Predictions of a model fitted to DFT for materials that may not exist (not calculations)

Compound  Symmetry  Case  Functional  Remark  Result
CuZnTi₂Y₂Sr  P3m1, #156  -  ML-r2SCAN  -  predicted electronic band gap 0.0 eV
amorphous Zn54Ga29Mg17 oxide  -  -  ML-r²SCAN+rVV10  a learned potential made the glass  density ρ 5.0 g cm⁻³
Pd5In3 on GaN(000-1)  -  -  ML-r²SCAN with HSE06 band edges  this method failed a lab check  ΦBn 2.2 eV
amorphous gallium scandium aluminum oxynitride (Sc/(Ga+Sc+Al) = 0.16, Al/(Ga+Sc+Al) = 0.13, N/(N+O) = 0.21)  -  -  ML-r2SCAN  a learned potential made the glass  predicted gap with tail states 2.8 eV
Ag₃LiTe  P4/nmm, #129  -  ML-r²SCAN+rVV10  -  predicted electronic band gap 0.0 eV
TiZrSr₂S₆  Cm, #8  -  ML-r²SCAN+rVV10  -  αV/3 at 300 K 15 ×10⁻⁶ K⁻¹
NbFeI₈  C2/m, #12  -  ML-r²SCAN+U  -  enthalpy of formation -0.4 eV/atom
Co₄Fe₃MnTi₄Ge₄  P4/nmm, #129  -  ML-r2SCAN  -  predicted electronic band gap 0.0 eV
Pnma NiSi(001) on Fm-3m MgSe(100)  -  -  ML-r²SCAN+rVV10  this method failed a lab check  work of separation 0.8 J/m²
MoNbN  P4̄2m, #111  -  ML-PBEsol  -  room-temperature resistivity 12 μΩ·cm
Ag₃V₄Nb₂C₃  P4/mmm, #123  -  ML-r2SCAN  -  predicted electronic band gap 0.0 eV
Sn₂GeSi  P4/nmm, #129  -  ML-r2SCAN  -  enthalpy of formation 0.2 eV/atom
Fe2RhBO6  P212121  (110) surface, from the bulk band edges  ML-r²SCAN+U  -  ionization potential (IP) 6.6 eV
Co₂₅Si₉Hg₆  P3̄m1, #164  -  ML-r²SCAN+D4  -  shear modulus μ 45 GPa
Fm-3m K2SnCl6(100) on Pnma Sr2Sn(100)  -  -  ML-r²SCAN+rVV10 with HSE06 band edges  -  valence band offset ΔEv (positive if lower in Sr₂Sn) -3.7 eV
InAlAs₂ (110) covered by NbRh  -  -  ML-r²SCAN with HSE06 band edges  this method failed a lab check  ΦBn 0.5 eV
Ga3BO6  Pnma  -  ML-r²SCAN+rVV10  -  conduction-band effective mass 0.3 m_e
Cu₂Zn₃Nb₁₅  P4₂/m, #84  (210) facet  ML-r2SCAN  -  surface energy σ 2.3 J/m²
Gd3Zn3Si9Ge2  Cmmm  -  ML-r²SCAN+rVV10  -  bulk modulus 91 GPa
VMnZn₃N₄  P31m, #157  -  ML-r2SCAN  -  predicted electronic band gap 0.0 eV
Ga₂Ti₄C₃  R3̄m, #166  -  ML-r2SCAN  -  enthalpy of formation -0.8 eV/atom
V₁₁MnN₆H₂  Imm2, #44  -  ML-r2SCAN  -  bare plasma frequency ωpl 2.5 eV
Rh₂In₄Cd₃Se₁₂  Fd3̄m, #227  -  ML-r2SCAN  without LO-TO splitting  ω_max(Γ) 241 1/cm
Be₂Te₇Cl₆  Pnnm, #58  S(Cl) center  ML-r²SCAN+rVV10 with HSE06 band edges  further charges may be stable  (+/0) charge transition level above the VBM 0.4 eV